crystal, space group, case, method, work function φ [eV]
Ti3TaMo8 (011), "Immm, No. 71", -, ML-r2SCAN+rVV10, 3.9
BaPtSn, Pnma, (210) surface, ML-DFT (r2SCAN), 2.8
tsumoite (BiTe), -, (10-14) facet, ML-DFT (LDA), 4.4
La5ZnTe4 (310), "I4/m, No. 87", -, ML-r2SCAN+rVV10, 3.0
BaAgAl2, Pnma, (031) surface, ML-DFT (r2SCAN), 3.1
V2AlC (0001), "R3m, No. 160", -, ML-DFT (r2SCAN), 4.6
GdPtIr, F-43m, (110) surface, ML-DFT (r2SCAN), 3.7
Ga2Te (10-10), "P-3m1, No. 164", -, ML-DFT (r2SCAN), 4.2
Mn2Co6Cu3Te24Rh4 (2-1-12), "P-31m, No. 162", -, ML-DFT (r2SCAN), 4.9
Ti2Ir2As3 (0001), "P63/mmc, No. 194", -, ML-DFT (r2SCAN), 4.9
Na9SrScAl7O16 (110), "P4/mmm, No. 123", -, ML-DFT (r2SCAN), 2.6
Pd6Pt5Sn (011), "Cmmm, No. 65", -, ML-DFT (r2SCAN), 5.0
Ga3Si, I4/mmm, (112) surface, ML-DFT (r2SCAN), 4.2
YPbSnGe (151), "Cmcm, No. 63", -, ML-DFT (r2SCAN), 3.9
Ag2AuIn (101), "I4/mmm, No. 139", -, ML-DFT (LDA), 4.7
Sc3YTe4 (310), "I422, No. 97", -, ML-DFT (r2SCAN), 3.2
Y12Sn8Ir15O5 (031), "Pmmm, No. 47", -, ML-DFT (r2SCAN), 3.8
PrPd2Ge (111), "Pnma, No. 62", -, ML-DFT (r2SCAN), 3.5
KSrRh3CoBi4, P-1, (011) surface, ML-r2SCAN+rVV10, 3.4
Hf2TiN (10-11), "P63/mmc, No. 194", -, ML-DFT (r2SCAN), 3.8
LaScAgZn, F-43m, (111) surface, ML-DFT (r2SCAN), 2.9
RhSn8 (110), "I4/mmm, No. 139", -, ML-DFT (r2SCAN), 4.2
La2Ge, Pmmn, (100) surface, ML-DFT (r2SCAN), 2.6
BaSr4Ca2, C2/m, (001) surface, ML-DFT (r2SCAN), 2.6